Learned estimates of DFT results for possibly hypothetical materials:

When AlBiO3 (I4/m) (at 300 K) is calculated with ML-r2SCAN+U, the kL (no isotope scattering) is 4.2 W/m·K.
We ran ML-r2SCAN+U on LuBi₄PRuO₁₁ (P-1) (at T = 300 K) and found that its kL (no isotope scattering) is 1.26 W/m·K.
We ran ML-DFT-r2SCAN on Al5Sb4P (I-4) (temperature: 300) and found that its direction-averaged phonon thermal conductivity of the isotopically pure crystal at room temperature from the Boltzmann transport equation with r2SCAN is 32.2 W/m·K.
We ran ML-r2SCAN+rVV10 on CoGd₇I₁₂ (P1) (at T = 300 K) and found that its kL (no isotope scattering) is 0.64 W/m·K.
We ran ML-DFT-r2SCAN on PbY₃Ra₆F₂₃ (P2₁/c) (at T = 300 K) and found that its kL (no isotope scattering) is 0.91 W/m·K.
We ran ML-DFT-r2SCAN on LiBaCuGeSe4 (I-4) and found that its direction-averaged phonon thermal conductivity of the isotopically pure crystal at room temperature from the Boltzmann transport equation with r2SCAN is 1.53 W/m·K.
We ran ML-DFT-r2SCAN on Hf2O(PO4)2 (Cmce) (at 300 K) and found that its kL (no isotope scattering) is 6.1 W/m·K.
We ran ML-DFT-r2SCAN on Sn₂SrO₅ (P-1) (at T = 300 K) and found that its kL (no isotope scattering) is 3.6 W/m·K.
We ran ML-r2SCAN+U on Cr₂SeO₆ (P4₂/mnm) (at T = 300 K) and found that its kL (no isotope scattering) is 42 W/m·K.
When VHf₇Zn₁₆O₃₂ (C2/m) (at T = 300 K) is calculated with ML-DFT-r2SCAN, the kL (no isotope scattering) is 5.8 W/m·K.
We ran ML-DFT-r2SCAN on LaSrO₂I (Cmcm) (at T = 300 K) and found that its kL (no isotope scattering) is 3.3 W/m·K.
When Ta₂FeSr₃O₉ (P2₁/m) (at T = 300 K) is calculated with ML-r2SCAN+U, the kL (no isotope scattering) is 2.67 W/m·K.